{"compound": "CrMn/a-Al2O3 gate stack", "method": "ML-r2SCAN", "remark": "a learned potential made the glass", "unrelaxed work of separation [J/m²]": 2.4}
{"compound": "CoW/a-SiO2 gate stack", "method": "ML-r2SCAN", "remark": "a learned potential made the glass", "unrelaxed work of separation [J/m²]": 1.4}
{"compound": "Au3V on amorphous ZrO2", "method": "ML-r2SCAN", "remark": "a learned potential made the glass", "unrelaxed work of separation [J/m²]": 1.3}
{"compound": "IrTa/a-HfO2 gate stack", "method": "ML-r2SCAN", "remark": "a learned potential made the glass", "unrelaxed work of separation [J/m²]": 3.5}
{"compound": "Be3Sc/a-SiO2 gate stack", "method": "ML-r2SCAN", "remark": "a learned potential made the glass", "unrelaxed work of separation [J/m²]": 2.8}
{"compound": "crystalline Re3HfN4/a-HfO2 gate stack, with 7 interfacial O atoms per nm²", "method": "ML-r2SCAN", "remark": "a learned potential made the glass", "unrelaxed work of separation [J/m²]": 4.0}
{"compound": "AlSi3/a-ZrO2 gate stack, with 7 interfacial O atoms per nm²", "method": "ML-r2SCAN", "remark": "a learned potential made the glass", "unrelaxed work of separation [J/m²]": 3.2}
{"compound": "crystalline Mo3Mg/a-ZrO2 gate stack, with 4.5 interfacial O atoms per nm²", "method": "ML-r2SCAN", "remark": "a learned potential made the glass", "unrelaxed work of separation [J/m²]": 3.2}
{"compound": "Co3Cu/a-HfO2 gate stack", "method": "ML-r2SCAN", "remark": "a learned potential made the glass", "unrelaxed work of separation [J/m²]": 1.7}
{"compound": "crystalline ZnZr/a-ZrO2 gate stack, with 4.5 interfacial O atoms per nm²", "method": "ML-r2SCAN", "remark": "a learned potential made the glass", "unrelaxed work of separation [J/m²]": 4.0}
{"compound": "FeGa on amorphous HfO2", "method": "ML-r2SCAN", "remark": "a learned potential made the glass", "unrelaxed work of separation [J/m²]": 0.9}
{"compound": "crystalline V3Zr/a-ZrO2 gate stack", "method": "ML-r2SCAN", "remark": "a learned potential made the glass", "unrelaxed work of separation [J/m²]": 4.3}
{"compound": "Cd3Pd/a-ZrO2 gate stack", "method": "ML-r2SCAN", "remark": "a learned potential made the glass", "unrelaxed work of separation [J/m²]": 0.6}
{"compound": "crystalline TaC/a-HfSiO4 gate stack", "method": "ML-r2SCAN", "remark": "a learned potential made the glass", "unrelaxed work of separation [J/m²]": 1.3}
{"compound": "Ca3Au/a-ZrO2 gate stack", "method": "ML-r2SCAN", "remark": "a learned potential made the glass", "unrelaxed work of separation [J/m²]": 3.1}
{"compound": "crystalline TiVN2/a-Al2O3 gate stack, with 2 interfacial O atoms per nm²", "method": "ML-r2SCAN", "remark": "a learned potential made the glass", "unrelaxed work of separation [J/m²]": 2.4}
{"compound": "Au3Rh on amorphous SiO2", "method": "ML-r2SCAN", "remark": "a learned potential made the glass", "unrelaxed work of separation [J/m²]": 0.1}
{"compound": "largely disordered Zr/a-Al2O3 gate stack, with 7 interfacial O atoms per nm²", "method": "ML-r2SCAN", "remark": "a learned potential made the glass", "unrelaxed work of separation [J/m²]": 2.6}
{"compound": "Tc3Ni/a-Al2O3 gate stack, with 2 interfacial O atoms per nm²", "method": "ML-r2SCAN", "remark": "a learned potential made the glass", "unrelaxed work of separation [J/m²]": 1.9}
{"compound": "CaSi/a-HfO2 gate stack, with 2 interfacial O atoms per nm²", "method": "ML-r2SCAN", "remark": "a learned potential made the glass", "unrelaxed work of separation [J/m²]": 2.9}
{"compound": "InRu/a-HfO2 gate stack", "method": "ML-r2SCAN", "remark": "a learned potential made the glass", "unrelaxed work of separation [J/m²]": 0.5}
{"compound": "La3Mo on amorphous ZrO2", "method": "ML-r2SCAN", "remark": "a learned potential made the glass", "unrelaxed work of separation [J/m²]": 3.6}
{"compound": "largely disordered TlZn/a-Al2O3 gate stack, with 4.5 interfacial O atoms per nm²", "method": "ML-r2SCAN", "remark": "a learned potential made the glass", "unrelaxed work of separation [J/m²]": 2.3}
{"compound": "Re3Pb/a-HfO2 gate stack", "method": "ML-r2SCAN", "remark": "a learned potential made the glass", "unrelaxed work of separation [J/m²]": 0.2}
{"compound": "crystalline CuRh/a-HfO2 gate stack, with 2 interfacial O atoms per nm²", "method": "ML-r2SCAN", "remark": "a learned potential made the glass", "unrelaxed work of separation [J/m²]": 1.8}
{"compound": "crystalline Tc3Pt/a-HfSiO4 gate stack, with 7 interfacial O atoms per nm²", "method": "ML-r2SCAN", "remark": "a learned potential made the glass", "unrelaxed work of separation [J/m²]": 1.2}
{"compound": "largely disordered CdZn/a-HfO2 gate stack", "method": "ML-r2SCAN", "remark": "a learned potential made the glass", "unrelaxed work of separation [J/m²]": 0.8}
{"compound": "LuPt on amorphous HfO2 with 7 O/nm² between them", "method": "ML-r2SCAN", "remark": "a learned potential made the glass", "unrelaxed work of separation [J/m²]": 4.0}
{"compound": "crystalline HfNbN2/a-ZrO2 gate stack", "method": "ML-r2SCAN", "remark": "a learned potential made the glass", "unrelaxed work of separation [J/m²]": 1.8}
{"compound": "Si3Al/a-Al2O3 gate stack", "method": "ML-r2SCAN", "remark": "a learned potential made the glass", "unrelaxed work of separation [J/m²]": 1.9}
{"compound": "Ru3Ti on amorphous HfSiO4", "method": "ML-r2SCAN", "remark": "a learned potential made the glass", "unrelaxed work of separation [J/m²]": 1.7}
{"compound": "crystalline Rh/a-ZrO2 gate stack, with 2 interfacial O atoms per nm²", "method": "ML-r2SCAN", "remark": "a learned potential made the glass", "unrelaxed work of separation [J/m²]": 1.8}